Estimates from a network trained on simulations for materials that may not exist

MgBe2(PO4)3 (R-3c) by ML-r²SCAN+U -> transverse speed of sound 4.08 km/s
SrAg4Ge2 (Cmmm, no. 65) by ML-r²SCAN -> transverse speed of sound 1.95 km/s